Predictions of a model fitted to DFT.

[ML-DFT (PBEsol)] CaPdSb [I4/mmm]: bulk modulus B0 = 71 GPa
[ML-DFT (r2SCAN)] Hf7MoN8 [P-43m], neutral missing N atom, N-rich: ΔEf = 1.34 eV
[ML-r2SCAN+rVV10] Td-WTe2/1L-ZrS3 junction: unrelaxed separation energy per unit area = 0.28 J m-2
[ML-hybrid DFT (HSE06)] C10H19N2O5P [P-1]: predicted Eg = 5.14 eV
[ML-r2SCAN+rVV10] NiB3S6O2F15 [P-1]: formation enthalpy = -2.14 eV/atom
[ML-DFT (r2SCAN)] Rh2PdSb [P4/mmm], (001)-oriented surface: specific surface energy = 1.68 J m-2
[ML-DFT (r2SCAN)] RbLiGa2S2Cl4 [P3_1], (01-11)-oriented surface: specific surface energy = 0.25 J m-2
[ML-DFT (r2SCAN)] a-Al2O3–Nb3Mg interface (remark: a learned potential made the glass): unrelaxed interfacial separation energy per unit area = 1.95 J m-2
[ML-HSE06 + spin-orbit coupling] In0.4375Al0.3125Ga0.25As–InxAl1−xAs (x = 0.5625) heterointerface, coherently strained to (001)-oriented InP (remark: this method failed a lab check): conduction-band offset (In0.5625Al0.4375As minus In0.4375Al0.3125Ga0.25As) = 0.11 eV
[ML-r2SCAN+rVV10] TlAlF4 (001)/YB2 (10-11) (remark: this method failed a lab check): W_sep = 0.73 J m-2
[ML-DFT (r2SCAN)] Pt4Cu7Au [P-3m1]: bulk modulus B0 = 198 GPa
[ML-r2SCAN with hybrid band edges] a-Al0.8Er0.2O1.5/Si heterojunction (remark: a learned potential made the glass; this method failed a lab check; 4f levels left out): conduction band discontinuity (Al0.8Er0.2O1.5 relative to Si) = 1.62 eV
[ML-r2SCAN+rVV10 with HSE06 band edges] CuCdAlTe3 [Cm], Mg dopant on a Cu site (remark: further charges may be stable): charge-state transition level (+1/0) referenced to the VBM = 1.49 eV
[ML-DFT (r2SCAN)] CaNi2Sn [P63/mmc]: Drude plasma frequency = 5.30 eV
[ML-DFT (r2SCAN)] NbAu2 [Immm], Nb–Au exchange defect, charge: 0: E_f (close antisite pair) = 1.99 eV
[ML-DFT (r2SCAN)] Tl4As2O7 [C2/c]: formation enthalpy = -1.23 eV/atom